Surrogate-model predictions

Pm-3m TiRe(110) on P-31c Ti3O(0001) was studied in ML-estimated r2SCAN+rVV10, where its work of separation W_sep equals 5.06 J m⁻².